Neural-network predictions for possibly hypothetical materials:

- MnO₈Sn₂U [No. 138], (112) face, from the bulk band edges: ML-r2SCAN+U ionization energy 6.21 eV
- Hf₃O₁₁Tm₂Zr [No. 33], (100) face, from the bulk band edges: ML-HSE (remark: 4f levels left out) ionization energy 7.59 eV
- Hf₉O₃₂Sn₅Ti₂ [No. 3], (100) face, from the bulk band edges: ML-r²SCAN ionization energy 7.46 eV
- Ge₂₃N₃₂Pt [No. 166], (0001) face, from the bulk band edges: ML-HSE ionization energy 7.10 eV
- F₂Ga₂O₄Ti [No. 62], (010) face, from the bulk band edges: ML-r²SCAN ionization energy 8.99 eV
- O₆Pb₂SbY [No. 15], (100) face, from the bulk band edges: ML-HSE ionization energy 5.78 eV
- MgSe [Fm-3m], (100) surface, from the bulk band edges: ML-HSE ionization energy 5.61 eV
- BSe₂Tl [No. 122], (102) face, from the bulk band edges: ML-HSE ionization energy 5.25 eV
- NaO₃V [No. 166], (101̄4) face, from the bulk band edges: ML-r²SCAN ionization energy 7.58 eV
- As₂O₂₁Se₆ [No. 2], (011) face, from the bulk band edges: ML-r2SCAN+rVV10 ionization energy 8.97 eV
- AgGaO₄Pd [No. 74], (101) face, from the bulk band edges: ML-r²SCAN ionization energy 5.11 eV
- Lu2O2Te [Pnma], (001) surface, from the bulk band edges: ML-HSE ionization energy 5.90 eV
- Ge₄H₈IrN₄Na₂O₁₀ [No. 14], (011) face, from the bulk band edges: ML-HSE ionization energy 5.94 eV
- CuLaOS [No. 129], (101) face, from the bulk band edges: ML-r²SCAN ionization energy 3.80 eV
- BiO₂Tl [No. 60], (100) face, from the bulk band edges: ML-r2SCAN+rVV10 ionization energy 4.97 eV
- C₂₂H₁₆N₂ [No. 2], (100) face, from the bulk band edges: ML-HSE ionization energy 5.39 eV